Estimates for ideal, clean interfaces

| Formula | Theory | Remark | Work of separation [J/m²] |
|---|---|---|---|
| Ti$_{6}$O(10$\bar{1}$0) [P$\bar{3}$1c]/Nb$_{3}$S$_{4}$(10$\bar{1}$0) [P6$_{3}$/m] interface | ML-estimated r²SCAN+rVV10 | - | 3.03 |
| Ba(110) on Al-ended Ti3AlC2(0001) (312 MAX structure) | ML-estimated r²SCAN+rVV10 | this method has passed no lab check, and failed one on pairs that react | 1.6 |
| silver iodide (110) [F$\bar{4}$3m]/zinc aluminate (110) [Fd$\bar{3}$m] interface | ML-estimated r²SCAN+rVV10 | - | 0.49 |
| tantalum diantimonide (20$\bar{1}$) [C2/m]/HfSiS(001) [P4/nmm] interface | ML-estimated r²SCAN+rVV10 | - | 0.41 |